CsAcS2 (cesium actinium sulfide) (space group No. 166)
functional: ML-DFT (r2SCAN)
r2SCAN-BTE orientationally averaged lattice thermal conductivity at 300 K in the isotopically pure limit: 2.64 W m⁻¹ K⁻¹

F6 Na1 Nb2 O5 Ta1 (space group No. 15)
functional: ML-r2SCANh
static dielectric constant ε0: 18.5

Sr3Ge2TeO9 (space group C2/m)
functional: ML-r2SCAN+U
electron effective mass: 0.45 mₑ

Sr4Sn3O10 (space group I4/mmm), Sr on Sn's site, in the growth that favours it most
functional: ML-r2SCAN with HSE06 band edges
remark: further charges may be stable
midgap formation energy: 3.79 eV

amorphous As40W28S32
functional: ML-r2SCAN+rVV10
remark: a learned potential made the glass
density: 6.90 g cm⁻³

Mg3AlN3 (magnesium aluminum nitride) (space group No. 194)
functional: ML-DFT (r2SCAN)
electron effective mass: 0.265 mₑ

H2 La6 Nb5 O2 (space group No. 166), (0001) surface plane
functional: ML-r2SCAN+D4
work function φ: 2.83 eV

amorphous Co55P35Sr10 oxide
functional: ML-r2SCAN+rVV10
remark: a learned potential made the glass
E-modulus: 65 GPa

BaCa2Sn2 (space group P-3m1), Ge on Sn's site
functional: ML-hybrid DFT (HSE06)
remark: further charges may be stable
(0/−1) charge transition level above the VBM: 0.71 eV

MgLa contact on AlGaAs2(110)
functional: ML-DFT (r2SCAN)
interfacial energy: -1.77 J m-2

Pt(Hg) alloy at 450 K
functional: ML-DFT (r2SCAN)
grain-boundary segregation free energy ΔG_seg: -0.37 eV

Mn5Ga2Al (space group I4/mmm), (112) surface
functional: ML-DFT (r2SCAN)
work function φ: 4.34 eV

CoNbF5 (cobalt niobium fluoride) (space group No. 15)
functional: ML-r2SCAN+U
remark: without LO-TO splitting
highest-frequency Γ mode without LO–TO splitting: 630 1/cm

amorphous Ge6Te68Se26
functional: ML-r2SCAN+rVV10
remark: a learned potential made the glass
ΔEf: 0.07 eV per atom

Nb3Al2C(110)/NiSi(011)
functional: ML-r2SCAN+rVV10
remark: this method failed a lab check
interface separation energy: 3.52 J m-2

Sr4InN (strontium indium nitride) (space group No. 63), indium–nitrogen anti-site defect pair, charge: 0
functional: ML-DFT (r2SCAN)
defect formation energy E_form of a closely spaced antisite pair: 3.55 eV

ordered NbIrSn0.5Ge0.5 (space group No. 6), (100) surface plane
functional: ML-DFT (r2SCAN)
surface energy per unit area: 2.38 J m-2

GaRh gate electrode on a-SiO2
functional: ML-DFT (r2SCAN)
remark: a learned potential made the glass
unrelaxed W_sep: 0.13 J m-2

Tl3Zn gate electrode on a-HfO2
functional: ML-DFT (r2SCAN)
remark: a learned potential made the glass; this method failed a lab check
effective work function of the metal on the dielectric: 3.80 eV

BaSc2Hf4Se12 (barium scandium hafnium selenide) (space group No. 12)
functional: ML-G0W0 with spin-orbit coupling
estimated band gap Eg: 2.01 eV

Ni(001) on MgWO4(010) (wolframite structure)
functional: ML-r2SCAN+rVV10 with HSE06 band edges
n-type SBH: 0.74 eV

C2H6O6Np2Pu (space group No. 14)
functional: ML-r2SCAN+rVV10
effective mass of holes: 12.5 mₑ

B8 Fe2 Pd3 Pt3 (space group No. 215), (100) surface plane
functional: ML-RPBE
DFT-RPBE adsorption energy E_ads of H: -0.29 eV

Hf13Se2 (hafnium selenide) (space group No. 2), (001) surface plane
functional: ML-RPBE
surface energy per unit area: 1.31 J m-2

Ti2YNi (space group P4/mmm)
functional: ML-DFT (r2SCAN)
K0: 90 GPa

VO2 (space group I4/mmm), V migration by the vacancy mechanism, charge: 2, path: the easiest
functional: ML-r2SCAN on a learned potential's paths
E_mig: 1.49 eV

Al3Se3I2Cl22 (space group P1)
functional: ML-r2SCAN+rVV10
K0: 10.7 GPa

Cs2Zr4Ga9Te3 (cesium zirconium gallium telluride) (space group No. 63), (010) surface plane
functional: ML-r2SCAN+rVV10
work function φ: 1.61 eV

BaMgF4(010)/GaAs(100) heterostructure
functional: ML-r2SCAN+rVV10 with HSE06 band edges
valence band lineup (BaMgF4 measured from GaAs): -6.24 eV

amorphous 87.6HfO2-12.4Ta2O5 (mol%)
functional: ML-r2SCAN+rVV10
remark: a learned potential made the glass
E-modulus: 140 GPa

LiF(100)/GaSb(110) heterostructure
functional: ML-r2SCAN+rVV10 with HSE06 band edges
valence band lineup (LiF measured from GaSb): -5.09 eV

Ir6ZnIn (space group Immm)
functional: ML-DFT (r2SCAN)
estimated band gap Eg: 0.00 eV